Neural-network predictions for materials that may not exist (not simulated directly)

Compound, Symmetry, System, Method, Remark, Acceptor ionization energy (0/-) [eV]
MoMgN₂, #194, substitutional Li on the Mg site, ML-DFT-HSE06, further charges may be stable, 0.01